Surrogate-model predictions

ML-estimated r²SCAN+rVV10 gives V8N(110) deposited on SrNb4O6(001) a work of separation of 3 J/m².

ML-estimated r²SCAN+rVV10 gives Ti(10-11) deposited on Pd4Se(100) a work of separation of 5.32 J/m².

ML-estimated r²SCAN+rVV10 gives Pbam Ru5Si3(100) on Pm-3m LaMg(100) a work of separation of 3.74 J/m².

ML-estimated r²SCAN+rVV10 gives Nb5Si3(110) deposited on cubic CdS(110) (remark: this method failed a lab check: work of separation) a work of separation of 2.33 J/m².

ML-estimated r²SCAN+rVV10 gives PtSi(011) deposited on CaIn2P2(0001) (remark: this method failed a lab check: work of separation) a work of separation of 2.02 J/m².

ML-estimated r²SCAN+rVV10 gives TiSi2(010) [Fddd] deposited on BiI3(01-12) (remark: this method failed a lab check: work of separation) a work of separation of 0.95 J/m².

ML-estimated r²SCAN+rVV10 gives Bi4Se3(0001) deposited on Mg(0001) a work of separation of 0.59 J/m².

ML-estimated r²SCAN+rVV10 predicts that YNi2(111) deposited on AlF3(10-11) (remark: this method failed a lab check: work of separation) has a work of separation of 1.89 J/m².

ML-estimated r²SCAN+rVV10 predicts that HoRh(100) deposited on AlF3(01-12) (remark: this method failed a lab check: work of separation) has a work of separation of 1.28 J/m².

ML-estimated r²SCAN+rVV10 gives C54-type TiSi2(010) with a Ca(111) overlayer (remark: this method has passed no lab check, and failed one on pairs that react) a work of separation of 2.03 J/m².

ML-estimated r²SCAN+rVV10 predicts that SmRh(110) deposited on VB(010) has a work of separation of 3.95 J/m².

ML-estimated r²SCAN+rVV10 gives Ni2Ge(001) deposited on ZnTiO3(10-14) (remark: this method failed a lab check: work of separation) a work of separation of 1.64 J/m².

ML-estimated r²SCAN+rVV10 predicts that HoTe(100) deposited on FeAl3Si2(001) has a work of separation of 1.74 J/m².

ML-estimated r²SCAN+rVV10 predicts that P-6m2 MoP(10-10) on P4/mmm FePt(001) has a work of separation of 4.33 J/m².

ML-estimated r²SCAN+rVV10 predicts that HfC(100) deposited on NbGe2(10-10) has a work of separation of 2.45 J/m².

ML-estimated r²SCAN+rVV10 predicts that P3121 Se(10-10) on R-3m B6P(10-11) has a work of separation of 2.36 J/m².